Ga8Zn2N3 (#65), (010) face; ML-BEEF-vdW, on RPBE's structures; BEEF-vdW oxygen adsorption energy E_ads -0.03 eV
Ag2CuS (#62), (111) face; ML-r²SCAN; energy of adsorption of NH3 (r²SCAN meta-GGA) -0.73 eV
Ni6Pd5Sn6 (#139), (001) face; ML-RPBE; RPBE-calculated chlorine adsorption energy ΔE_Cl* -0.41 eV
BaCu9Rh4 (#140), (001) face; ML-RPBE; RPBE-calculated hydrogen adsorption energy ΔE_H* -0.38 eV
Sr2Ir3PdSi4 (#115), (112) face; ML-RPBE; DFT-RPBE CO adsorption energy -1.66 eV
Zn2Cu (#62), (102) face; an ML model of the study of adsorption in HSE06+D4 (starting from r2SCAN's structures); Cl adsorption energy (HSE06+D4) -1.15 eV
RuZn2 (#225), (111) face; ML-RPBE; DFT-RPBE OH adsorption energy -0.02 eV
Y2Se3 (#167), (01-12) face; ML-r²SCAN; Ead of S using r²SCAN 0.07 eV
LaZrCuN2 (#29), (010) face; an ML model of the study of adsorption in HSE06+D4 (starting from r2SCAN's structures); H adsorption energy (HSE06+D4) -0.78 eV
SnRhAs2 (#164), (10-10) face; ML-RPBE; RPBE-calculated hydrogen adsorption energy ΔE_H* 0.04 eV
Ti3SiZn2 (#194), (10-10) face; ML-r²SCAN; Ead of H using r²SCAN -0.99 eV
La2Ru2Fe (#71), (001) face; an ML model of the study of adsorption in HSE06 (starting from r2SCAN's structures); E_ads(H) from HSE06 -0.68 eV
Sr2AgIn6 (#164), (10-12) face; an ML model of the study of adsorption in HSE06+D4 (starting from r2SCAN's structures); O adsorption energy (HSE06+D4) -0.48 eV
TiNb3Zn (#99), (211) face; an ML model of the study of adsorption in HSE06+D4 (starting from r2SCAN's structures); H adsorption energy (HSE06+D4) -1.25 eV
La2CoGa2 (#71), (001) face; ML-RPBE; RPBE-calculated hydrogen adsorption energy ΔE_H* -0.35 eV
Sn3Ge4Si (#160), (02-21) face; ML-RPBE; RPBE-calculated carbon adsorption energy ΔE_C* 3.27 eV
Hf3Zr3V2Fe16 (#8), (011) face; ML-RPBE; RPBE-calculated hydrogen adsorption energy ΔE_H* -0.77 eV
TbPtGa (#62), (101) face; ML-RPBE; RPBE-calculated carbon adsorption energy ΔE_C* 2.72 eV
IrPdGe2 (#26), (110) face; ML-RPBE; RPBE-calculated hydrogen adsorption energy ΔE_H* -0.23 eV
WRu2Os (#225), (110) face; ML-RPBE; DFT-RPBE CO adsorption energy -1.83 eV
ZrRuO4 (#29), (010) face; ML-r²SCAN; Ead of H using r²SCAN -1.02 eV
Pt6As (#176), (10-10) face; ML-RPBE; DFT-RPBE CH3 adsorption energy 0.68 eV
Cr2AlN (#194), (10-10) face; an ML model of the study of adsorption in HSE06+D4 (starting from r2SCAN's structures); HSE06-D4 adsorption energy of OH -1.13 eV
Sr4ZnAl3 (#25), (001) face; ML-RPBE; RPBE-calculated hydrogen adsorption energy ΔE_H* -0.43 eV